## Al0.125Ga0.875As0.5625Sb0.4375/InxGa1−xAs (x = 0.5) heterojunction on a (001) InP substrate
ML-HSE06 + SOC results
remark: this method failed a lab check
VBM of Al0.125Ga0.875As0.5625Sb0.4375 relative to In0.5Ga0.5As: 0.3 eV

## Ag(111)/ScAlN2(100) [wurtzite (11-20)] contact, lattice match 4
ML-r2SCAN+rVV10 with HSE06 band edges results
remark: this method failed a lab check
Schottky barrier Φ_n: 2.4 eV

## Ta6Fe2Si6N3 [No. 12]
ML-DFT-r2SCAN results
bulk modulus: 235 GPa

## Mg3Ni3MnO8 [C2/m]
ML-r2SCAN+U results
predicted E_g: 2.2 eV

## La2Mg4SnSb3 [No. 115]
ML-DFT-r2SCAN results
modulus of rigidity (G): 20 GPa

## ZrRh2Cd [No. 225], neutral Rh vacancy, Rh-rich conditions
ML-DFT-r2SCAN results
E_f: 1.7 eV

## monolayer MoS2 on CuZn(110)
ML-r2SCAN+rVV10 with HSE06 band edges results
remark: this method failed a lab check
Schottky barrier Φ_n: 0.5 eV

## Sc5Rh2 [No. 12]
ML-DFT-r2SCAN results
modulus of rigidity (G): 26 GPa